{"formula": "CaO12Ru3", "sg": "R3c, rhombohedral", "xc": "ML-r2SCAN", "remark": "without LO-TO splitting", "ω_max(Γ) [cm⁻¹]": 994}
{"formula": "CdO3Si", "sg": "P2_1, monoclinic", "xc": "ML-r2SCAN", "remark": "without LO-TO splitting", "ω_max(Γ) [cm⁻¹]": 1071}
{"formula": "FO4SeY", "sg": "C2/m, monoclinic", "xc": "ML-r2SCAN", "remark": "without LO-TO splitting", "ω_max(Γ) [cm⁻¹]": 970}
{"formula": "Ag2GeMnSe4", "sg": "I-42m, tetragonal", "xc": "ML-r²SCAN+rVV10", "remark": "without LO-TO splitting", "ω_max(Γ) [cm⁻¹]": 272}
{"formula": "BN4PZn2", "sg": "Pc, monoclinic", "xc": "ML-r2SCAN", "remark": "without LO-TO splitting", "ω_max(Γ) [cm⁻¹]": 1050}
{"formula": "GaSmTe2", "sg": "Fmm2, orthorhombic", "xc": "ML-r²SCAN+rVV10", "remark": "without LO-TO splitting", "ω_max(Γ) [cm⁻¹]": 187}
{"formula": "C12H12CuN2O7S", "sg": "P-1", "xc": "ML-r2SCAN", "remark": "without LO-TO splitting", "ω_max(Γ) [cm⁻¹]": 3417}
{"formula": "glaserite-type K1.5Na0.5CrO4", "xc": "ML-r²SCAN+U", "remark": "without LO-TO splitting", "ω_max(Γ) [cm⁻¹]": 988}
{"formula": "Co2Ir3", "sg": "R-3m, rhombohedral", "xc": "ML-r2SCAN", "remark": "without LO-TO splitting", "ω_max(Γ) [cm⁻¹]": 243}
{"formula": "Cl8EuSr3", "sg": "I4/mmm, tetragonal", "xc": "ML-r²SCAN+rVV10", "remark": "without LO-TO splitting", "ω_max(Γ) [cm⁻¹]": 222}
{"formula": "Al2BaO4", "sg": "Fd-3m, cubic", "xc": "ML-r²SCANh", "remark": "without LO-TO splitting", "ω_max(Γ) [cm⁻¹]": 819}
{"formula": "L12 Ir3Nb", "xc": "ML-r2SCAN", "remark": "without LO-TO splitting", "ω_max(Γ) [cm⁻¹]": 187}
{"formula": "Mg2O4SeZn3", "sg": "Cmc2_1, orthorhombic", "xc": "ML-r2SCAN", "remark": "without LO-TO splitting", "ω_max(Γ) [cm⁻¹]": 571}
{"formula": "cubic CrF6KRb2", "xc": "ML-r²SCAN+U", "remark": "without LO-TO splitting", "ω_max(Γ) [cm⁻¹]": 570}
{"formula": "Ca23NbO32RbZr3", "sg": "Fmm2, orthorhombic", "xc": "ML-r²SCAN0", "remark": "without LO-TO splitting", "ω_max(Γ) [cm⁻¹]": 676}
{"formula": "CaO5Zr2", "sg": "P-1, triclinic", "xc": "ML-r²SCANh", "remark": "without LO-TO splitting", "ω_max(Γ) [cm⁻¹]": 781}